# Surrogate-model predictions

ML-r²SCAN gives amorphous aluminum germanium oxynitride (Ge/(Al+Ge) = 0.5, N/(N+O) = 0.46) (remark: a learned potential made the glass) a static dielectric constant of 10.1.
ML-r²SCAN gives crystalline IrNi on amorphous Al2O3 with 4.5 O/nm² between them (remark: a learned potential made the glass) an unrelaxed work of adhesion of 1.56 J/m^2.
ML-HSE gives Ac₂O₇Pd₂ (Fd-3m) an estimated band gap of 1.75 eV.
ML-r2SCAN with HSE06 band edges gives aluminum substituting for germanium (Al_Ge) in Ag₂GeNiS₄ (I-4) (remark: further charges may be stable) an E(+/0) - E_VBM of 0.11 eV.